Learned estimates of DFT results for materials that may not exist:

When pyrochlore Sm<sub>2</sub>Pt<sub>2</sub>O<sub>7</sub> is calculated with ML-r²SCAN and HSE06, the ε<sub>∞</sub> is 5.8. When RbSc<sub>5</sub>TeSe<sub>10</sub> in Pa-3 is calculated with ML-r2SCAN, the electronic contribution to the dielectric constant from r2SCAN is 8. When CoHfO<sub>3</sub> in Cmc2<sub>1</sub> is calculated with ML-r²SCAN+U and HSE06, the ε<sub>∞</sub> is 4.2. When magnesium selenide in P4<sub>2</sub>22 is calculated with ML-r2SCAN, the electronic contribution to the dielectric constant from r2SCAN is 4.2. We ran ML-r²SCAN+rVV10 and HSE06 on ZnMnGa<sub>4</sub>Se<sub>8</sub> in P-4 and found that its ε<sub>∞</sub> is 6.4. When Ca2GaSbO6 in Fm-3m is calculated with ML-HSE06, the ε<sub>∞</sub> is 3.7. We ran ML-HSE06 on K<sub>4</sub>V<sub>2</sub>Co<sub>3</sub>PdO<sub>13</sub> in P-42<sub>1</sub>m and found that its ε<sub>∞</sub> is 3.6. When CaPb(BO<sub>3</sub>)<sub>2</sub> in R-3 is calculated with ML-r2SCAN, the electronic contribution to the dielectric constant from r2SCAN is 3.6.